ML-r2SCAN+U gives the (10-1) facet of CoO6SbSr2 (P21/c) a tensile surface stress averaged over directions of 0.64 N/m. ML-r2SCAN meta-GGA predicts that the (101) facet of FeNiP (P4/nmm) has a tensile surface stress averaged over directions of 1.22 N/m. ML-r2SCAN+rVV10 gives the (111) facet of La2PS (P4/mmm) a tensile surface stress averaged over directions of 0.61 N/m. ML-r2SCAN meta-GGA gives the (010) facet of O8Rh3Sc2 (C2/m) a tensile surface stress averaged over directions of 0.32 N/m. ML-r2SCAN meta-GGA gives the (110) surface of Y4C2Sb (Cmcm) a tensile surface stress averaged over directions of 0.91 N/m. ML-r2SCAN meta-GGA gives the (120) facet of Cr4KTe8 (Amm2) a tensile surface stress averaged over directions of 0.18 N/m. ML-r2SCAN meta-GGA predicts that the (101) facet of CCo2TbZn2 (I4/mmm) has a tensile surface stress averaged over directions of 1.13 N/m. ML-r2SCAN meta-GGA predicts that the (10-10) facet of S6Ta3Y (P63/mcm) has a tensile surface stress averaged over directions of 1.03 N/m. ML-r2SCAN meta-GGA predicts that the (105) surface of ScPt2Cu (I4/mmm) has a tensile surface stress averaged over directions of 1.99 N/m. ML-r2SCAN+rVV10 gives the (113) facet of Bi2GeIn2 (C2/m) a tensile surface stress averaged over directions of 0.46 N/m. ML-r2SCAN meta-GGA gives the (110) facet of AlCaNbO5 (C2/c) a tensile surface stress averaged over directions of -0.01 N/m. ML-r2SCAN+rVV10 gives the (0001) facet of ScSe2Tl (R-3m) a tensile surface stress averaged over directions of 0.24 N/m. ML-r2SCAN meta-GGA predicts that the (100) facet of CaCrI2O (C2/m) has a tensile surface stress averaged over directions of 0.27 N/m. ML-r2SCAN meta-GGA predicts that the (101) surface of Mg2SiN4 (P-4) has a tensile surface stress averaged over directions of 0.03 N/m. ML-r2SCAN meta-GGA predicts that the (100) facet of Pd3Sn2 (Cmcm) has a tensile surface stress averaged over directions of 0.88 N/m. ML-r2SCAN meta-GGA gives the (110) facet of bismuth iridate pyrochlore a tensile surface stress averaged over directions of -0.10 N/m.